Estimated by a model fitted to DFT

Calculations on a film of orthorhombic RuB2 (110) on tetragonal FePt (101) with ML-estimated r2SCAN+rVV10 yield a work of separation of 3.82 J/m².
With ML-estimated r2SCAN+rVV10, we obtain for Pnma BaCl2(100) on P21/m TiS3(001) a work of separation of 0.22 J/m².